Estimates for ideal, clean interfaces

hexagonal MoC(10-10) on top of tetragonal NbAs(001) by ML-estimated r2SCAN+rVV10 → work of separation per unit area 5.2 J m⁻²
cubic BeS(111)A on top of rhombohedral Tl₂O(0001) by ML-estimated r2SCAN+rVV10 → work of separation per unit area 0.5 J m⁻²
orthorhombic CuSe₂(001) on top of rhombohedral MgCN₂(01-12) by ML-estimated r2SCAN+rVV10 (remark: this method failed a lab check: work of separation) → work of separation per unit area 0.4 J m⁻²
orthorhombic SrSn(010) on top of cubic CoSi₂(110) by ML-estimated r2SCAN+rVV10 → work of separation per unit area 1.6 J m⁻²
F-43m NiMnSb(111) on P4/nmm ZrSiS(001) by ML-estimated r2SCAN+rVV10 → work of separation per unit area 1.5 J m⁻²
monoclinic BaO₂H₂(001) on top of monoclinic La₂SiO₅(100) by ML-estimated r2SCAN+rVV10 → work of separation per unit area 1.5 J m⁻²
tetragonal Gd₂BiO₂(101) on top of tetragonal TiH₂(112) by ML-estimated r2SCAN+rVV10 → work of separation per unit area 1.4 J m⁻²
cubic SrMg(111) on top of rhombohedral RbTmO₂(0001) by ML-estimated r2SCAN+rVV10 (remark: this method failed a lab check: work of separation) → work of separation per unit area 0.2 J m⁻²